Machine-learning estimates for real and hypothetical materials.

We ran ML-r²SCAN on Mg2SrMoN4 in No. 121 (300 K) and found that its cutoff frequency for 50% of the phonon heat transport is 74.4 cm^-1.